Estimated by a model fitted to DFT

Ni3Si (100)/PbBr2 (100) interface
functional: ML-r2SCAN+rVV10
remark: this method failed a lab check: work of separation
work of separation: 1.14 J/m²

PbSe (110)/Nb2O5 (100) interface
functional: ML-r2SCAN+rVV10
work of separation: 0.44 J/m²